At the ML-r2SCAN meta-GGA level, orthorhombic B1 Mn2 Ni1 Pd1 Ru1 [Pmc2_1] shows an elastic constant C44 of 89.5 GPa.